At the ML-r2SCAN+rVV10 level, a-Ta₀.₇B₀.₁₆Te₀.₁₄O₂.₂₇ (remark: a learned potential made the glass) shows a Young's modulus E of 78 GPa.
At the ML-r2SCAN+rVV10 level, a-Sn₀.₇₁Ga₀.₀₄Se₀.₂₅ (remark: a learned potential made the glass) shows a Young's modulus E of 39.8 GPa.
According to ML-r2SCAN+rVV10, amorphous silicon boron tantalum oxynitride (B/(Si+B+Ta) = 0.27, Ta/(Si+B+Ta) = 0.12, N/(N+O) = 0.23) (remark: a learned potential made the glass) has a Young's modulus E of 81 GPa.
According to ML-r2SCAN+rVV10, a-Ge₀.₄₉Se₀.₃₈S₀.₁₃ (remark: a learned potential made the glass) has a Young's modulus E of 30.7 GPa.